| Compound | Symmetry | System | Method | Remark | Result |
|---|---|---|---|---|---|
| monoclinic Cu2SiSe3(010) deposited on trigonal CaMg2Sb2(0001) | - | - | ML-r2SCAN+rVV10 with HSE06 band edges | - | valence band offset ΔE_v (positive if lower in CaMg2Sb2) -0.5 eV |
| W(110)/WO3(010) (monoclinic tungsten trioxide type) | - | - | ML-r2SCAN+rVV10 with HSE06 band edges | - | Schottky barrier Φ_n -0.1 eV |
| Ta2CoRu3Rh2 | P41 | - | ML-r2SCAN | - | elastic shear modulus 127 GPa |
| BGa2As3 | Cc | As on B's site | ML-HSE06 | further charges may be stable | (+1/0) charge transition level above the VBM 0.8 eV |